TiGe3 (space group P63/mmc) | ML-r2SCAN | transverse speed of sound: 3.0 km s⁻¹
Zr₂Sc₃Al₂RhO₇ (space group No. 225) | ML-r2SCAN | transverse speed of sound: 4.3 km s⁻¹
Tm₃Mn₂Ge₃ (space group No. 63) | ML-r2SCAN | transverse speed of sound: 2.6 km s⁻¹
BaPbV2O8 (space group C2/m) | ML-r2SCAN | transverse speed of sound: 2.2 km s⁻¹
Y₂Fe₂Ge₂Se (space group No. 12) | ML-r2SCAN | transverse speed of sound: 2.8 km s⁻¹
Sr8ClGa2 (space group P2/m) | ML-r2SCAN | transverse speed of sound: 1.7 km s⁻¹
NbW₃ (space group No. 71) | ML-r2SCAN | transverse speed of sound: 2.8 km s⁻¹
Ba2PtPd (space group Fdd2) | ML-r2SCAN+rVV10 | transverse speed of sound: 1.4 km s⁻¹
ZnMn₂S₄ (space group No. 227) | ML-r2SCAN | transverse speed of sound: 2.4 km s⁻¹
Zn₂MgAlTe₄ (space group No. 121) | ML-r2SCAN+rVV10 | transverse speed of sound: 1.7 km s⁻¹
ScTaCr₂C₃ (space group No. 8) | ML-r2SCAN | transverse speed of sound: 4.0 km s⁻¹
Sr₁₁Ca₃In₆Sn₂P₁₈ (space group No. 15) | ML-r2SCAN | transverse speed of sound: 2.7 km s⁻¹
ZnGaNbWMoO₈ (space group No. 9) | ML-r2SCAN | transverse speed of sound: 3.1 km s⁻¹
Hf₃Ru₄In (space group No. 229) | ML-r2SCAN | transverse speed of sound: 2.8 km s⁻¹
KMg₃Ga₈Ir₉ (space group No. 166) | ML-r2SCAN | transverse speed of sound: 2.1 km s⁻¹
V₆WIr (space group No. 164) | ML-r2SCAN | transverse speed of sound: 2.8 km s⁻¹
Co₄Ni₃Cu (space group No. 139) | ML-r2SCAN | transverse speed of sound: 3.2 km s⁻¹
SrYMn₂O₅ (space group No. 129) | ML-r2SCAN+U | transverse speed of sound: 3.5 km s⁻¹
Mg₂Si₃Tc₉AgSn₂ (space group No. 5) | ML-r2SCAN | transverse speed of sound: 2.9 km s⁻¹
ErMnGe (space group No. 62) | ML-r2SCAN | transverse speed of sound: 2.6 km s⁻¹
Li₃Ni₄Si₂ (space group No. 164) | ML-r2SCAN | transverse speed of sound: 3.4 km s⁻¹
YSF (yttrium sulfofluoride) (space group No. 156) | ML-r2SCAN+rVV10 | transverse speed of sound: 3.2 km s⁻¹
MgBa3P8O24 (space group C2) | ML-r2SCAN+U | transverse speed of sound: 2.9 km s⁻¹
HfMoSi₂Ir₂Al₂ (space group No. 115) | ML-r2SCAN | transverse speed of sound: 3.1 km s⁻¹